Neural-network predictions for possibly hypothetical materials (not simulated directly):

compound & space group & system & theory & result \\
\hline
Yb4MgZr2Ti5Al4 & R-3m & - & ML-DFT-r2SCAN & bulk modulus 70 GPa \\
BaCaTi4O10 & C2/c & neutral O vacancy, O-rich & ML-DFT-r2SCAN & defect formation energy 5.22 eV \\
ZnAg₂Ge₄Se₃S₁₆ & P3 & - & ML-DFT-HSE06 & predicted band gap 2.36 eV \\
CaYCu₂O₄ & I4/mmm & - & ML-DFT-r2SCAN & energy of formation -2.23 eV per atom \\